ML-DFT-HSE06 predicts that Cl on the O site in CsSm(CO$_3$)$_2$ (C2/c) (remark: further charges may be stable; 4f levels left out) has a transition level above valence band (0/-1) of 3.72 eV. ML-DD-RSH-CAM gives Ta on La's site in La2SeS2 (Cmc21) (remark: further charges may be stable) a transition level above valence band (0/-1) of 2.36 eV. ML-r2SCAN+rVV10 with HSE06 band edges gives antisite P on the Se sublattice in AgGa$_3$P$_2$Se$_2$ (P$\bar{4}$m2) (remark: further charges may be stable) a transition level above valence band (0/-1) of 0.80 eV. ML-DFT-HSE06 gives N vacancy in Dy2Lu4C3N6O6 (P-3m1) (remark: further charges may be stable; 4f levels left out) a transition level above valence band (0/-1) of 4.42 eV.